Estimates, from a fitted model

Columns: ML-estimated volume per atom [Å³]; ML-estimated rigidity modulus [GPa]; ML-estimated bulk modulus [GPa]; ML-estimated enthalpy of formation [eV atom⁻¹]; ML-estimated Debye θ [K]
DyAl$_3$Bi$_4$O$_{12}$ | 13.10 53 106 -2.39 360
HoBrO | 19.86 28.4 46.6 -3.29 234
Li$_2$Ba(MoO$_4$)$_2$ | 14.55 23.9 43.4 -2.45 318
RbCeIn$_3$Bi$_3$Se$_{11}$ | 29.0 16.4 32.4 -0.75 174
NaAl5Ir5 (space group P21/c) | 14.69 92 194 -0.76 344
LiCoAg$_3$S$_6$N$_6$ | 18.01 12.7 27.9 0.16 229
RbTiAl$_3$ | 23.5 29.0 43.0 -0.22 322
orthorhombic La$_5$Ru$_2$LiS$_5$O$_7$ (space group Pnma, No. 62) | 16.89 42.1 97 -2.60 332
Ni$_2$C | 9.23 72 218 0.07 448
YbCdS | 23.3 32.6 57 -1.43 232
C$_5$H$_3$CuO$_3$S | 11.85 8.8 17.9 -0.30 273
NdNi2B2 | 12.81 64 141 -0.51 384
RbBS$_4$Cl$_4$O$_{12}$ | 18.19 7.9 12.6 -1.44 225
Ga$_2$O$_5$Yb | 11.45 77 172 -2.77 490
Hf4CuB4 | 12.74 142 194 -0.81 467
ErCoGe | 17.20 63 117 -0.71 332
Cs$_2$BaH$_4$Se$_2$O$_2$ | 22.0 8.3 17.4 -1.38 156
Li$_4$Mn$_2$O$_5$ | 9.00 67 97 -2.14 615
NiBe$_5$ | 8.22 107 137 -0.23 883
TiH | 9.86 66 119 -0.39 592
Tb$_9$Ni$_{26}$N$_{12}$ | 12.25 75 170 -0.70 359